Surrogate-model predictions

- hexagonal La2O3, one O atom in an interstitial position adjacent to the S-on-O substitution: ML-estimated HSE06 E_B (neutral) 1.35 eV
- 4H-SiC, lithium interstitial next to a lithium atom at an interstitial site: ML-estimated HSE06 stabilization energy of the pair in Li_i(+1) + Li_i(+1) → Li_i–Li_i(+2) -0.1 eV
- 2H-MoS2 (P63/mmc), complex of Li at an interstitial site and a single C atom replacing S at nearest-neighbour separation: ML-HSE06 binding energy (Fermi level at the valence band's top) 0.37 eV
- diamond, one Be atom in place of a host C atom with Fe at a site normally held by C as its nearest neighbour: ML-predicted HSE06 equilibrium binding energy at the valence band's top 5.12 eV
- wurtzite AlN, O on N's site next to interstitial C: ML-estimated HSE06 association energy for O_N(+1) + C_i(-2) → O_N–C_i(-1) 2.5 eV
- alpha-Al2O3, In on Al's site next to Ni on Al's site: ML-predicted HSE06 neutral binding energy 0.08 eV
- rock-salt MgO, O at a Mg site paired with a Li interstitial: surrogate HSE06 Fermi-level-dependent binding energy at the conduction band's bottom 3.29 eV
- beta-Ga2O3, Si atom occupying a Ga lattice site neighboring the vanadium interstitial: ML-predicted HSE E_bind ((Si_Ga-vanadium_i)^{•••} formed from Si_Ga^{•} + vanadium_i^{••}, isolated defects minus complex) -0.75 eV
- BN (F-43m), Ta on B's site next to interstitial H: estimated HSE06 binding energy in the neutral charge state 2.96 eV
- α-quartz SiO2, nearest-neighbor pair of interstitial sodium and a sodium atom at an interstitial site: ML-HSE06 binding energy (positive if they attract) (Fermi level at mid-gap) -1.08 eV
- wurtzite GaN (P63mc), extra, interstitial Ga atom beside Sb replacing a Ga atom: ML-predicted HSE06 complex binding energy, Sb_Ga(+2) + Ga_i(+1) + 2 e⁻ → Sb_Ga–Ga_i(+1) 0.28 eV
- bixbyite Y2O3, one Cd atom in place of a host Y atom paired with the F_O substitutional defect at nearest-neighbour distance: estimated HSE06 binding energy for all-neutral constituents 4.75 eV
- α-SnO (P4/nmm), Lu on Sn's site next to a vacancy of Sn: estimated HSE06 binding energy with the Fermi level at the conduction band's bottom -0.25 eV
- monoclinic ZrO2, Al substituting for Zr next to substitutional In on the Zr sublattice: ML-HSE06 E_B (neutral) 1.53 eV
- silicon, interstitial vanadium adjacent to a S substitutional: ML-predicted HSE06 pairing energy (positive = bound) for S_Si× + vanadiumᵢ• → (S_Si-vanadiumᵢ)• 1.6 eV
- Hf0.5Zr0.5O2 in hafnia's polar orthorhombic form, with Hf and Zr in alternate (001) planes, nearest-neighbour configuration of Zr occupying one O site and As occupying one Hf site: ML-HSE06 binding energy (attraction positive) for As_Hf(-1) + Zr_O(0) → As_Hf–Zr_O(-1) 2.89 eV